hexagonal ReSi in P-6m2, (10-11)-oriented surface | ML-r²SCAN | surface energy: 2.49 J/m²